Estimated by a model fitted to DFT

When F on O's site next to interstitial Co in theta-Al2O3 [C2/m] is calculated with ML-predicted HSE06 (remark: shallow levels aren't counted), the +2/+1 level relative to the VBM is 4.69 eV. We ran estimated HSE06 on the F_O-Li_Ge complex in quartz-type GeO2 and found that its defect-pair binding energy for F_O(+1) + Li_Ge(-2) → F_O–Li_Ge(-1) is 3.06 eV. We ran ML-estimated HSE06 on a nearest-neighbor pair of a chlorine interstitial and a Ca_Sn substitution in rutile SnO2 (remark: shallow levels aren't counted) and found that its ε(0/-1) − E_V is 1.31 eV. When substitutional Mg on the B site paired with the Mg-on-B substitution at nearest-neighbour distance in zinc-blende BAs is calculated with ML-predicted HSE06, the binding energy when E_F lies at mid-gap is -0.53 eV. We ran estimated HSE06 on a nearest-neighbor pair of a La_Ga substitution and Cu substituting for Ga in zinc-blende GaAs and found that its neutral binding energy is 0.25 eV. We ran ML-HSE06 on a nearest-neighbor pair of a chlorine atom at an interstitial site and a magnesium vacancy in B1 MgO and found that its binding energy evaluated at the valence band's top is 2.35 eV. When Si on O's site next to Zr on Zn's site in crystalline InGaZnO4, with Ga and Zn ordered in rows is calculated with ML-HSE06 (remark: shallow levels aren't counted), the +2/0 ionization level above the VBM is 1.79 eV. We ran ML-HSE06 on the 0 state of Cd atom at an interstitial site in SiC (4H) and found that its migration barrier is 1.17 eV. We ran ML-predicted HSE on a pair made of a K interstitial defect and a vanadium interstitial defect in zincblende gallium phosphide (remark: shallow levels aren't counted) and found that its (2+/3+) charge transition level above the VBM is 0.26 eV. We ran ML-predicted HSE06 on one Na atom in place of a host Mo atom in the first coordination shell of the Ta_Mo substitutional defect in bulk 2H-MoS2 and found that its pair binding energy for a Fermi level at the conduction band's bottom is -1.21 eV. We ran ML-HSE06 on the complex formed by a nitrogen dopant on an oxygen site and vanadium in an interstitial position in baddeleyite-type HfO2 (remark: shallow levels aren't counted) and found that its transition level above valence band (+8/+7) is 0.2 eV. When a complex of Mg replacing a Hf atom and Mg at a Zr site in Hf0.5Zr0.5O2 in hafnia's polar orthorhombic form, with Hf and Zr in alternate (001) planes is calculated with ML-HSE06, the binding energy evaluated at the host's own trapped hole's level is 0.97 eV.